Estimates, from a fitted model

Columns: ML-estimated Debye temperature θ_D [kelvin]; ML-estimated thermal conductivity κ [W/(m K)]
Fe₁.₁Rh₀.₉ intermetallic, 367, 49.6
strontium iridium phosphide SrIr₄P₁₂, 423, 7.1
hexagonal Nd₀.₉₇Pr₀.₀₃ intermetallic (P6₃/mmc), 161, 10.1
calcium rhodium silicide CaRhSi₃, 374, 21.3
YbCr₄In₈ intermetallic, 238, 4.46
V₀.₉₁Ta₀.₀₉ intermetallic, 344, 18.1
gadolinium chromium germanide GdCrGe₃, 274, 4.44
magnesium dysprosium antimonide Mg₂.₉₉Dy₀.₀₁Sb₂, 226, 1.61